Compound  Space group  Theory  Result
LaSnSO2  Cmcm  ML-r2SCAN+U  free-carrier plasma frequency 2.59 eV
GaPt₁₂Zn₃  P4/mmm, tetragonal  ML-r²SCAN  free-carrier plasma frequency 5.14 eV
SrRhIrP₂  I-4m2, tetragonal  ML-r²SCAN  free-carrier plasma frequency 4.06 eV
Ta₅Mg₄P₄  I4/m, tetragonal  ML-r²SCAN  free-carrier plasma frequency 2.64 eV
Sr₂MgPt₄Ga₃  P-4m2, tetragonal  ML-r²SCAN  free-carrier plasma frequency 4.48 eV
HfTi₂Ni₂Pd₂Ir₄  Pm, monoclinic  ML-r²SCAN  free-carrier plasma frequency 2.98 eV
La₂₀Zn₁₀Pd₂Au₃  Pm, monoclinic  ML-r²SCAN  free-carrier plasma frequency 1.56 eV
Ti5Zn2Sn  I4/mmm  ML-r²SCAN  free-carrier plasma frequency 2.68 eV
Ga₃TcIr₆Rh₉  Cmcm, orthorhombic  ML-r²SCAN  free-carrier plasma frequency 3.78 eV
La₃PS₂  Immm, orthorhombic  ML-r2SCAN+rVV10  free-carrier plasma frequency 4.70 eV
Hf₅Co₄Pd  P4/mmm, tetragonal  ML-r²SCAN  free-carrier plasma frequency 3.71 eV
Ti₃IrAl₈  Imm2, orthorhombic  ML-r2SCAN, from the Fermi surface  average plasma frequency 2.60 eV
LaV₃Co₂Rh₂  R3, rhombohedral  ML-r²SCAN  free-carrier plasma frequency 1.97 eV
As₇SeS₃  Cm, monoclinic  ML-r²SCAN  free-carrier plasma frequency 1.79 eV
Ca2LaO3  Cmmm  ML-r²SCAN  free-carrier plasma frequency 3.82 eV
SrAuAlSi2  Pmm2  ML-r²SCAN  free-carrier plasma frequency 4.04 eV
BaFeWP₂  I-4m2, tetragonal  ML-r²SCAN  free-carrier plasma frequency 2.01 eV
Y7Ca  Fm-3m  ML-r²SCAN  free-carrier plasma frequency 1.96 eV
YPt₄Pd  F-43m, cubic  ML-r²SCAN  free-carrier plasma frequency 4.50 eV
MgBi4Pd3  P4/mmm  ML-r²SCAN  free-carrier plasma frequency 5.16 eV
Sc5In4Al  C2/m  ML-r²SCAN  free-carrier plasma frequency 3.06 eV
PdIn₂Al₈  P3m1, trigonal  ML-r²SCAN  free-carrier plasma frequency 6.64 eV
ScMn₆Fe₆  Immm, orthorhombic  ML-r²SCAN  free-carrier plasma frequency 2.01 eV
La₄CoBiSb  Cmcm, orthorhombic  ML-r2SCAN+rVV10  free-carrier plasma frequency 2.24 eV
RuIrZn₆  Fm-3m, cubic  ML-r²SCAN  free-carrier plasma frequency 4.77 eV
TlAg2GaGe  Imm2  ML-r²SCAN  free-carrier plasma frequency 5.50 eV
Hf₃O₂  R-3c, rhombohedral  ML-r²SCAN  free-carrier plasma frequency 1.63 eV
Y₄Ge₂C  Cmce, orthorhombic  ML-r²SCAN  free-carrier plasma frequency 0.89 eV
Ge₃MoN₃  P-1, triclinic  ML-r²SCAN  free-carrier plasma frequency 3.18 eV
CaAu2Si2  I4/mmm  ML-r2SCAN+rVV10  free-carrier plasma frequency 5.85 eV
Sr₆Si₂ON  Pm, monoclinic  ML-r²SCAN  free-carrier plasma frequency 1.62 eV
PbTaAg₆  Amm2, orthorhombic  ML-r²SCAN  free-carrier plasma frequency 3.80 eV